Properties predicted by machine learning for possibly hypothetical materials

[ML-r2SCAN+rVV10 and r2SCAN] rhombohedral InBeSiAsSe2 in R3m, No. 160: effective longitudinal optical phonon frequency = 30 meV
[ML-r2SCAN meta-GGA] monoclinic Ho3SbO3 in C2/m, No. 12: effective longitudinal optical phonon frequency = 41 meV
[ML-r2SCAN meta-GGA] monoclinic Al5Bi3S12 in C2/m, No. 12: effective longitudinal optical phonon frequency = 26 meV
[ML-r2SCAN meta-GGA] Ba2GaNbO6 in Fm-3m: effective longitudinal optical phonon frequency = 75 meV
[ML-r2SCAN meta-GGA] rhombohedral Ca2NI in R-3m, No. 166: effective longitudinal optical phonon frequency = 48 meV
[ML-r2SCAN meta-GGA] monoclinic MgCa2Na4Si2N6 in C2/m, No. 12: effective longitudinal optical phonon frequency = 58 meV
[ML-r2SCAN+rVV10 and r2SCAN] orthorhombic ZrScAgS4 in Imma, No. 74: effective longitudinal optical phonon frequency = 36 meV
[ML-r2SCAN meta-GGA] monoclinic TiAl48Ge11O96 in C2/m, No. 12: effective longitudinal optical phonon frequency = 91 meV